A fitted model's guesses for possibly hypothetical materials (not first-principles results).

Ba2HfGeO6 (space group Fm-3m); ML-DFT (r2SCAN); electron band mass 0.6 m0
Pb4Hf3TiO12 (space group Pc); ML-DFT (r2SCAN); electron band mass 1.4 m0
Ba8P5I (space group I-4); ML-r2SCAN+rVV10; electron band mass 0.7 m0
C6H8Li2O10S2 (space group P-1); ML-r2SCAN+rVV10; electron band mass 7 m0
Na2KBO3 (space group Pmmn); ML-DFT (r2SCAN); electron band mass 0.5 m0
KLiTlSb (space group R3m); ML-r2SCAN+rVV10; electron band mass 0.4 m0
CsNp(PO4)2 (space group P-1); ML-DFT (r2SCAN); electron band mass 14 m0
Cs4Mg4Te3W3O24 (space group R-3); ML-DFT (r2SCAN); electron band mass 1.4 m0